# ML estimates (not calculations)

We ran ML-r2SCAN on Al7O3(PO4)5 in P1 and found that its ΔEf is -2.9 eV atom⁻¹. When La3MgZn2 in P4/mmm is calculated with ML-r2SCAN, the ΔEf is -0.2 eV atom⁻¹. When LiTaNb3Ag3O12 in R3 is calculated with ML-r2SCAN, the ΔEf is -2.3 eV atom⁻¹. When Ti4VMoC3N3 in P63mc is calculated with ML-r2SCAN, the ΔEf is -1.3 eV atom⁻¹. When CsSrVSe4 in Pnma is calculated with ML-r2SCAN+rVV10, the ΔEf is -1.5 eV atom⁻¹. We ran ML-r2SCAN on RbNa2Ni12As6 in Fm-3m and found that its ΔEf is -0.3 eV atom⁻¹. When Cu4InGa in R3 is calculated with ML-r2SCAN, the ΔEf is 0.0 eV atom⁻¹. We ran ML-r2SCAN on CsPt3Sn4 in P4/mmm and found that its ΔEf is -0.4 eV atom⁻¹. When ZrMoN in Pnnm is calculated with ML-r2SCAN, the ΔEf is -1.2 eV atom⁻¹. When Ca4Al5 in P63/mmc is calculated with ML-r2SCAN, the ΔEf is -0.3 eV atom⁻¹. When Ag3NbTe4 in Pnma is calculated with ML-r2SCAN+rVV10, the ΔEf is -0.2 eV atom⁻¹. When Pt8Ag in I4mm is calculated with ML-r2SCAN, the ΔEf is 0.0 eV atom⁻¹. When Pd3Ga in Pm-3m is calculated with ML-r2SCAN, the ΔEf is -0.4 eV atom⁻¹. When Zr2Sc3B5Ir10Pd5 in P4/mmm is calculated with ML-r2SCAN, the ΔEf is -0.8 eV atom⁻¹. We ran ML-r2SCAN on Ba3Nb3V3InO19 in P-1 and found that its ΔEf is -2.9 eV atom⁻¹. When Li4PuMo4O16 in I41/a is calculated with ML-r2SCAN+U, the ΔEf is -2.3 eV atom⁻¹. We ran ML-r2SCANh on Ga2ZrO5 in C2/c and found that its ΔEf is -2.6 eV atom⁻¹. We ran ML-PBEsol on PdAs3 in Im-3 and found that its ΔEf is -0.2 eV atom⁻¹. We ran ML-r2SCAN on NaTl2NbO6 in P21/c and found that its ΔEf is -1.7 eV atom⁻¹. When Zn8Ge4Si4BiP15 in P1 is calculated with ML-r2SCANh, the ΔEf is -0.3 eV atom⁻¹. We ran ML-r2SCAN on Ca15PoS14 in P63/mmc and found that its ΔEf is -2.4 eV atom⁻¹. When Ir4BeGa3 in P4/mmm is calculated with ML-r2SCAN, the ΔEf is -0.5 eV atom⁻¹. When Y6GaTe2S3 in C2/m is calculated with ML-r2SCAN+rVV10, the ΔEf is -1.8 eV atom⁻¹. We ran ML-r2SCAN on Ra2LaHf2Zn in P4/mmm and found that its ΔEf is 0.1 eV atom⁻¹. When Y10In3Bi3 in P-62m is calculated with ML-r2SCAN+rVV10, the ΔEf is -0.7 eV atom⁻¹. When BeThN2 in P21/c is calculated with ML-r2SCANh, the ΔEf is -1.6 eV atom⁻¹. When Sr4Al4Zn3Ga2 in Pmmn is calculated with ML-r2SCAN, the ΔEf is -0.4 eV atom⁻¹. We ran ML-r2SCAN on Ba8Ce2Al2PtAu6 in P-1 and found that its ΔEf is -0.6 eV atom⁻¹. When InLuF4 in C2/m is calculated with ML-r2SCAN+rVV10, the ΔEf is -3.4 eV atom⁻¹. When HgZn3 in Pm-3m is calculated with ML-r2SCAN, the ΔEf is 0.1 eV atom⁻¹. We ran ML-HSEsol on K2Se2O7 in C2 and found that its ΔEf is -1.1 eV atom⁻¹. We ran ML-r2SCAN on Tc8POs8C2N in P4/mmm and found that its ΔEf is -0.1 eV atom⁻¹.